# ML estimates for real and hypothetical materials (not first-principles results)

Formula	Symmetry	Method	Result
Al$_3$CuTi$_2$	Cm	ML-r2SCAN meta-GGA	interband ε2 (2 eV) 16.6
MnCo2Pt	P-6m2	ML-r2SCAN meta-GGA	magnetisation 1.715 T
Ag$_2$Ca$_5$	C2/c	ML-r2SCAN meta-GGA	least unscreened plasma energy over polarisations 2.97 eV
CaIr$_2$Si$_2$	P4/nmm	ML-r2SCAN meta-GGA	cohesive energy with spin-orbit coupling 5.78 eV/atom